Machine-learned estimates follow: all values approximate what the named method would give, and none is a calculation or measurement. Some random noise has been added.

If estimated HSE06 hybrid DFT is used for the H(O)-Re(Al) associate in rhombohedral lanthanum aluminate, the resulting complex binding energy for neutral defects (energy cost of separating the pair) is about 1.06 eV.
The binding energy of the complex (positive means attraction) for neutral defects for the niobium–niobium complex (Nb$_{i}$–Nb$_{i}$) in wurtzite BeO (P6$_3$mc, #186), according to estimated HSE06 hybrid DFT, is about 2.2 eV.
For the defect binding energy (pair and separate parts all uncharged, positive means bound) of a single Ti adatom next to In at a site normally held by Te in 1L molybdenum ditelluride, estimated HSE06 hybrid DFT yields about 0.9 eV.
The estimated HSE06 hybrid DFT number for the binding energy of the complex (positive = bound) for neutral defects of a vacant lanthanum site adjacent to a zirconium substitutional on lanthanum in A-La2O3 is 3.4 eV.
The estimated HSE06 hybrid DFT value of the E_bind for neutral pair from neutral constituents (positive if bound) for a defect pair of interstitial Cu and interstitial S (Cuᵢ–Sᵢ) in monoclinic gallium oxide is 2.4 eV.
At the estimated HSE06 hybrid DFT level, the association energy (energy released on pairing) for neutral defects for the Li–Li complex (Li_B–Li_i) in cubic BAs is about 2.2 eV.
For reference, the estimated HSE06 hybrid DFT binding energy (neutral defects, positive = bound) for the Zr_i-V_As associate in CuAu-I ordered In0.5Ga0.5As (No. 115, ordered alloy phase) is about 1.46 eV.
In the estimated HSE06 hybrid DFT description of the complex formed by Cd substituting for Si and an interstitial Ni atom in 4H-CSi (P6$_3$mc), the E$_{bind}$ (positive = bound) for neutral pair from neutral constituents is about 2.9 eV.
For the association energy (energy cost of separating the pair) for neutral defects of a vacancy of S next to Li on W's site in 2H-WS2 (P63/mmc), estimated HSE06 hybrid DFT yields 1.17 eV.
